Surrogate-model predictions

Task: estimate the ML-estimated HSE06 result for Se substituting for C adjacent to a vacancy on the C sublattice in 4H-SiC.
Answer: fixed-charge binding energy (q = 0) 2.84 eV

Q: What does estimated HSE06 give for the nearest-neighbour configuration of Sn at a site normally held by Hf and Be at an interstitial site in HfO2 [Pca21] (remark: shallow levels aren't counted)?
A: The ε(-2/-4) − E_V is 5.71 eV.

Q: What does ML-HSE06 give for the As-on-Ga substitution immediately neighbouring Re at a site normally held by Ga in wurtzite GaN?
A: The energy lowering upon pairing, As_Ga(+2) + Re_Ga(+3) → As_Ga–Re_Ga(+5) is -2.41 eV.

Q: What does estimated r2SCAN give for C_i(+2) in α-quartz SiO2?
A: The migration barrier is 1.62 eV.

Task: estimate the ML-estimated HSE06 result for tantalum replacing a boron atom beside boron replacing a nitrogen atom in bulk hexagonal BN.
Answer: binding energy (positive if they attract) (B_N(-2) + Ta_B(0) → B_N–Ta_B(-2)) 2.18 eV

Q: What does ML-predicted HSE06 give for the Sn_Y-Zr_Y complex in cubic Y2O3 [Ia-3]?
A: The complex binding energy, Sn_Y(-1) + Zr_Y(+1) → Sn_Y–Zr_Y(0) is 0.43 eV.

Q: What does ML-predicted HSE06 give for the Be_Al-Zr_Al pair in α-Al2O3?
A: The binding energy associated with Be_Al(-1) + Zr_Al(-1) → Be_Al–Zr_Al(-2) is -0.04 eV.

Task: estimate the ML-HSE06 result for a nearest-neighbor pair of a copper atom at an interstitial site and sulfur on the carbon site in C [Fd-3m].
Answer: binding energy of the neutral pair 2.43 eV

Task: estimate the estimated HSE06 result for the nearest-neighbour configuration of Be at an interstitial site and an extra Fe atom between lattice sites in In0.5Ga0.5As, with In and Ga in alternate (001) planes (the real alloy is mostly random).
Answer: binding energy, neutral complex from neutral partners 0.2 eV

Q: What does ML-predicted HSE06 give for Be substituting for B and a single Cl atom replacing As on neighbouring sites in zinc-blende BAs?
A: The binding energy when E_F lies at the valence band's top is 1.77 eV.

Q: What does estimated HSE06 give for Cd replacing a Ge atom next to S in place of one O atom in rutile GeO2 [P42/mnm]?
A: The association energy for Cd_Ge(-1) + S_O(0) → Cd_Ge–S_O(-1) is 1.09 eV.

Q: What does ML-estimated HSE06 give for the Na_i defect with Ta substituting for Sc as its nearest neighbour in bixbyite Sc2O3?
A: The pair binding energy for a Fermi level at mid-gap is -0.33 eV.